# Neural-network predictions for possibly hypothetical materials

We ran ML-r2SCAN meta-GGA on Hf6Sc3Zn5Mo3Pd4 in I-4m2 and found that its light transmittance τ_v of a 10 nm layer is 20.6 %.